Estimated by a model fitted to DFT

P6222 NbGe2(10-10) on P6422 TaSi2(10-10)
functional: ML-predicted r²SCAN+rVV10
work of separation per unit area: 4 J/m²

Cu15Si4(110) grown on Co2B(101)
functional: ML-predicted r²SCAN+rVV10
work of separation per unit area: 3.9 J/m²